# ML estimates for real and hypothetical materials

Task: estimate the ML-r²SCAN+rVV10 with HSE06 band edges result for P213 RuSi(110) grown on Pm-3m BaSnO3(110).
Answer: valence band lineup (RuSi measured from BaSnO3) 2.87 eV

Q: What does ML-r²SCAN+rVV10 with HSE06 band edges give for I41/a SrWO4(112) on I-42m Cu2WS4(001), fit 2?
A: The valence band lineup (SrWO4 measured from Cu2WS4) is -1.77 eV.

Q: What does ML-r²SCAN+rVV10 with HSE06 band edges give for P-3m1 MgBr2(0001) grown on Cc Ga2Se3(010), fit 2?
A: The valence band lineup (MgBr2 measured from Ga2Se3) is -2.22 eV.

Q: What does ML-r²SCAN+rVV10 with HSE06 band edges give for C2/m Ca3V2O8(100) grown on I-42d CuAlS2(110)?
A: The valence band lineup (Ca3V2O8 measured from CuAlS2) is -2.93 eV.

Task: estimate the ML-r²SCAN+rVV10 with HSE06 band edges result for Pnma LaRhO3(001) grown on F-43m InP(110).
Answer: valence band lineup (LaRhO3 measured from InP) -0.47 eV

Q: What does ML-r²SCAN+rVV10 with HSE06 band edges give for P21/c Mg3P2O8(011) grown on R32 Ga7Te10(01-12)?
A: The valence band lineup (Mg3P2O8 measured from Ga7Te10) is -3.88 eV.

Q: What does ML-r²SCAN+rVV10 with HSE06 band edges give for F-43m TiCoSb(100) on Pmn21 Te2SO7(110), fit 3?
A: The valence band lineup (TiCoSb measured from Te2SO7) is 2.07 eV.

Q: What does ML-r²SCAN+rVV10 with HSE06 band edges give for I-42d CuBS2(110) on Fm-3m Xe(110)?
A: The valence band lineup (CuBS2 measured from Xe) is 2.12 eV.